These calculated values have been blurred a little, so none is exact

With approximate hybrid DFT (HSE06), we obtain for a Cl dopant on a C site adjacent to a F interstitial defect in 4H-silicon carbide (#186) a transition level above valence band (0/-1) of 3.29 eV.
With approximate hybrid DFT (HSE06), we obtain for Mg on Hf's site next to interstitial H in monoclinic HfO2 (P21/c) a transition level above valence band (-1/-3) of 4.73 eV.
Calculations on C on Al's site next to interstitial O in α-Al2O3 (R-3c) with approximate hybrid DFT (HSE06) yield a transition level above valence band (+2/+1) of 1.64 eV.
With approximate hybrid DFT (HSE06), we obtain for a Hf dopant on an Al site adjacent to a Si dopant on an Al site in wurtzite aluminum nitride a transition level above valence band (0/-1) of 4.89 eV.
Calculations on N on the B site adjacent to a Si dopant on a B site in hexagonal boron nitride with approximate hybrid DFT (HSE06) (remark: the host may rearrange around N_B–Si_B(0); the host may rearrange around N_B–Si_B(-1)) yield a transition level above valence band (0/-1) of 3.92 eV.
Calculations on a Mg dopant on a Zr site adjacent to a Ti dopant on a Zr site in monoclinic zirconia (#14) with approximate hybrid DFT (HSE06) yield a transition level above valence band (0/-2) of 1.04 eV.
Calculations on an Al dopant on a Ga site adjacent to a F interstitial defect in IGZO (#10) (ordered mixed crystal) with approximate hybrid DFT (HSE06) (remark: Al_Ga–F_i can rearrange into a lower defect) yield a transition level above valence band (0/-1) of 0.99 eV.
With approximate hybrid DFT (HSE06), we obtain for a Cd dopant on a Ga site adjacent to a Ga interstitial in wurtzite gallium nitride (#186) a transition level above valence band (+2/0) of 2.89 eV.
Calculations on a Si dopant on a Hf site adjacent to a W dopant on a Hf site in ordered Hf₀.₅Zr₀.₅O₂ (#7) (ordered mixed crystal) with approximate hybrid DFT (HSE06) (remark: some electrons of Si_Hf–W_Hf(-3) may be the host's own) yield a transition level above valence band (-1/-3) of 4.91 eV.